Surrogate-model predictions

When Pm-3m ZrRu(100) on Fm-3m ThN(100) is calculated with ML-estimated r2SCAN+rVV10, the work of separation is 3.39 J/m2.
We ran ML-estimated r2SCAN+rVV10 on scandium monosulfide (100)/bismuth ruthenate (100) and found that its work of separation is 2.41 J/m2.
When P63mc GaN(11-20) on I-42d MgGeAs2(001) is calculated with ML-estimated r2SCAN+rVV10, the work of separation is 1.23 J/m2.
When Fm-3m ScB12(111) on Fm-3m Pt(100) is calculated with ML-estimated r2SCAN+rVV10, the work of separation is 5.29 J/m2.
We ran ML-estimated r2SCAN+rVV10 on zirconium dodecaboride (100)/lutetium monosulfide (100) and found that its work of separation is 2.64 J/m2.
We ran ML-estimated r2SCAN+rVV10 on rhodium monotelluride (101̄1)/hexagonal cadmium selenide (112̄0) (remark: this method failed a lab check: work of separation) and found that its work of separation is 0.88 J/m2.
We ran ML-estimated r2SCAN+rVV10 on molybdenum disilicide (001)/tetrapalladium sulfide (001) and found that its work of separation is 4.53 J/m2.
When thorium monoselenide (100)/KNdTe₂ (101̄4) is calculated with ML-estimated r2SCAN+rVV10 (remark: this method failed a lab check: work of separation), the work of separation is 0.58 J/m2.
When Pm-3m TbMg(110) on F-43m GaN(110) is calculated with ML-estimated r2SCAN+rVV10 (remark: this method failed a lab check: work of separation), the work of separation is 2.7 J/m2.
When P21/m MoTe2(001) on Pnma PdGe(111) is calculated with ML-estimated r2SCAN+rVV10, the work of separation is 1.16 J/m2.
We ran ML-estimated r2SCAN+rVV10 on I4/mmm TiAl3(101) on Pm-3m TmMg(110) and found that its work of separation is 2.59 J/m2.
When Pm-3m ScAl3(100) on C2/m CoGe(001) is calculated with ML-estimated r2SCAN+rVV10, the work of separation is 3.89 J/m2.